Values estimated by a neural network for possibly hypothetical materials (not calculations).

ML-r²SCAN run on amorphous SiO2/HfO2 with a mixed-oxide dipole layer (50% Be, 50% Ce) (remark: a learned potential made the glass; this method failed a lab check; the HfO2 is largely crystalline) finished: change in threshold voltage = -0.32 V
ML-r²SCAN run on ZnY6LaSe6 (P3, #143) (remark: without LO-TO splitting) finished: maximum zone-center phonon frequency (no LO-TO splitting) = 219 cm⁻¹
ML-r²SCAN run on amorphous SiO2/HfO2 with a mixed-oxide dipole layer (50% Ce, 50% Ga) (remark: a learned potential made the glass; this method failed a lab check; the HfO2 is largely crystalline) finished: change in threshold voltage = -0.28 V
ML-r²SCAN run on GaCa4Li (F-43m, #216), (331)-oriented surface finished: H adsorption energy (r2SCAN) = -0.9 eV